A fitted model's guesses

[ML-r2SCAN+rVV10] AlB2-type YbSi2(11-20)/rhombohedral NaBiO3(0001) stack (remark: this method failed a lab check): work of separation = 3.87 J/m²
[ML-r2SCAN+rVV10] Pm-3m NiAl(110) on P6/mmm SrAg5(10-10) (remark: this method failed a lab check): work of separation = 2.09 J/m²
[ML-r2SCAN+rVV10] hexagonal Ru7B3(10-10)/orthorhombic Pd3B(001) stack (remark: this method failed a lab check): work of separation = 3.99 J/m²
[ML-r2SCAN+rVV10] Pnma LaAsTe(101) on F-43m CdTe(110), fit 2 (remark: this method failed a lab check): work of separation = 0.46 J/m²
[ML-r2SCAN+rVV10] cubic RbCl(110)/monoclinic HfO2(10-1) stack (remark: this method failed a lab check): work of separation = 0.67 J/m²
[ML-r2SCAN+rVV10] rhombohedral ZnSnF6(01-12)/hexagonal Al5C3N(0001) stack (remark: this method failed a lab check): work of separation = 0.59 J/m²
[ML-r2SCAN+rVV10] orthorhombic LaYO3(100)/cubic AlAs(110) stack (remark: this method failed a lab check): work of separation = 1.86 J/m²
[ML-r2SCAN+rVV10] P21/c Ba3As14(010) on I41/a SrZnF4(001) (remark: this method failed a lab check): work of separation = 0.53 J/m²
[ML-r2SCAN+rVV10] cubic Fe3O4(111)/tetragonal Co2B(101) stack (remark: this method failed a lab check): work of separation = 3.01 J/m²
[ML-r2SCAN+rVV10] orthorhombic SrBi2Ta2O9(100)/cubic PbSe(100) stack (remark: this method failed a lab check): work of separation = 0.65 J/m²
[ML-r2SCAN+rVV10] cubic BeS(110)/tetragonal BaTe3(100) stack (remark: this method failed a lab check): work of separation = 0.26 J/m²
[ML-r2SCAN+rVV10] cubic AgBr(100)/monoclinic As2Te3(001) stack (remark: this method failed a lab check): work of separation = 0.41 J/m²
[ML-r2SCAN+rVV10] Fm-3m Co2FeAl(111) on F-43m GaAs(111)A, fit 3 (remark: this method failed a lab check): work of separation = 3.12 J/m²
[ML-r2SCAN+rVV10] tetragonal Sn(101)/hexagonal SrAg5(0001) stack (remark: this method failed a lab check): work of separation = 1.63 J/m²
[ML-r2SCAN+rVV10] cubic Ar(100)/tetragonal TaTe4(100) stack (remark: this method failed a lab check): work of separation = 0.13 J/m²
[ML-r2SCAN+rVV10] R-3m YOF(0001) on P42/mnm IrO2(100), fit 2 (remark: this method failed a lab check): work of separation = 1.06 J/m²
[ML-r2SCAN+rVV10] P63/mmc RhTe(10-11) on R-3m Bi2Te3(0001) (remark: this method failed a lab check): work of separation = 0.59 J/m²
[ML-r2SCAN+rVV10] fcc Ac(111)/cubic PbTe(100) stack (remark: this method failed a lab check): work of separation = 1.56 J/m²
[ML-r2SCAN+rVV10] thortveitite-type In2Si2O7(010)/cubic ZnS(110) stack (remark: this method failed a lab check): work of separation = 1.11 J/m²
[ML-r2SCAN+rVV10] orthorhombic Ca2Ge(100)/antifluorite Li2O(111) stack (remark: this method failed a lab check): work of separation = 0.66 J/m²
[ML-r2SCAN+rVV10] tetragonal Ca4As2O(001)/cubic KBr(110) stack (remark: this method failed a lab check): work of separation = 0.46 J/m²
[ML-r2SCAN+rVV10] tetragonal Bi2OS2(001)/tetragonal GeO2(100) stack (remark: this method failed a lab check): work of separation = 0.34 J/m²
[ML-r2SCAN+rVV10] cubic AgBr(100)/half-Heusler TaRuSb(100) stack (remark: this method failed a lab check): work of separation = 1.59 J/m²
[ML-r2SCAN+rVV10] tetragonal Sn(101)/trigonal MgO2H2(0001) stack (remark: this method failed a lab check): work of separation = 0.29 J/m²